Crystal, Space group, Case, Theory, Remark, Result
Al4 O7 Sn1, "Pmn21, #31", "(210) surface, from the bulk band edges", ML-DFT-HSE06, -, ionization energy 7.58 eV
Ca1 Cu1 Sb1 Se3, "P21/m, #11", (011) surface, ML-r2SCAN+rVV10, -, ionization energy 4.51 eV
LaPt3Au2, P6/mmm, -, ML-DFT-r2SCAN, -, shear elastic modulus 60 GPa
Co1 La2 Si6 Ta2, "P4/nmm, #129", -, ML-DFT-r2SCAN, -, shear elastic modulus 83 GPa
Ca1 P2 S3 Se3, "R3, #146", -, ML-r2SCAN+rVV10, -, shear elastic modulus 7.5 GPa
MgSeO4, Cmcm, "(110) surface, from the bulk band edges", ML-DFT-r2SCAN, -, ionization energy 9.81 eV
Ba2 Cd1 Ge2 O8 Sr1, "P21/m, #11", -, ML-DFT-r2SCAN, -, "average lattice thermal conductivity κ_L at 300 K without isotope scattering (Boltzmann transport equation, r2SCAN) 1.20 W/mK"
silver tetrafluoroaurate, "I4/mcm, #140", O replacing F, ML-DFT-HSE06, further charges may be stable, trap level E_t − E_v (0/−) 1.89 eV
Zr2Nb2C3, C2/m, (20-1) surface, ML-DFT-r2SCAN, -, workfunction 3.45 eV
Co2 Ga5, "P63/mmc, #194", (0001) surface, ML-DFT-r2SCAN, -, workfunction 4.23 eV
amorphous SiO2/HfO2 with an oxide layer of Ga, -, -, ML-DFT-r2SCAN, a learned potential made the glass; this method failed a lab check; the HfO2 is largely crystalline, V_t shift 0.134 V
La2Mg3SnS2O10, P21, "neutral O vacancy, O-rich", ML-DFT-r2SCAN, -, ΔE_f 4.15 eV
Sr2NiSi, P21/m, "neutral Si vacancy, Si-rich", ML-DFT-r2SCAN, -, ΔE_f 2.59 eV
Br2 Cl1 In2 Tl1, "I4/mmm, #139", -, ML-r2SCAN+rVV10, -, heat of formation -0.84 eV per atom
Pnma GaO2H(100) on Pnma MgB4(001), -, -, ML-r2SCAN+rVV10 with HSE06 band edges, -, valence band offset ΔE_v (positive if lower in MgB4) -4.90 eV
Ag6 Cl5 H1, "C2/m, #12", -, ML-r2SCAN+rVV10, -, m_e* 0.32 m₀
Cd2 Ga1 Na1 Te4, "I-42m, #121", -, ML-DFT-r2SCAN, -, "average lattice thermal conductivity κ_L at 300 K without isotope scattering (Boltzmann transport equation, r2SCAN) 1.49 W/mK"
Ni5 Se4, "P21/c, #14", "neutral Se-site vacancy, Se-rich", ML-DFT-r2SCAN, -, ΔE_f 2.37 eV
B4 Mo5 Ni1, "P4/m, #83", (110) surface, ML-DFT-r2SCAN, -, surface energy σ 3.23 J/m^2
Cu2 Ge1 Mg1 Se4, "I-42m, #121", -, ML-r2SCAN and r2SCAN+rVV10, -, electronic dielectric constant 9.5
"cubic RbH(110) grown on tetragonal CdSnP2(110), fit 2", -, -, ML-r2SCAN+rVV10, this method failed a lab check, work of separation per unit area 1.08 J/m^2
Be5 Pt1 Te6, "P-4m2, #115", -, ML-r2SCANh, -, estimated E_gap 1.38 eV
B6 Os1 Ti3 Zn2, "P63/m, #176", -, ML-DFT-r2SCAN, -, heat of formation -0.67 eV per atom
Au8 Lu1 S16 Sc7, "R3, #146", -, ML-r2SCANh, without LO-TO splitting, highest optical phonon frequency at Γ 393 cm⁻¹
amorphous As22Ga22S56, -, -, an ML model of a learned potential, -, ρ 3.28 g/cm³
Sn1 Sr1 Te2, "R-3m, #166", -, ML-DFT-r2SCAN, -, m_e* 0.262 m₀
F2 O7 Ta2 Y2, "C2/m, #12", at 300 K, ML-DFT-r2SCAN, -, isotopically pure lattice thermal conductivity 6.1 W/mK
amorphous S51Mg49 oxynitride with 38% N, -, -, ML-DFT-HSE06, a learned potential made the glass, estimated band gap including tail states 4.16 eV
CdSrO2, Pmc21, "(110) surface, from the bulk band edges", ML-DFT-r2SCAN, -, ionization energy 4.39 eV
orthorhombic CdP2(100)/cubic Cu3NbS4(100) heterostructure, -, -, ML-r2SCAN+rVV10 with HSE06 band edges, -, valence band offset ΔE_v (positive if lower in Cu3NbS4) 0.94 eV
Br2 I1 K5 O1, "Immm, #71", -, ML-DFT-HSE06, -, estimated E_gap 2.31 eV
Lu1 O4 Sr1 Y1, "P-6, #174", -, ML-DFT-HSE06, -, estimated E_gap 4.71 eV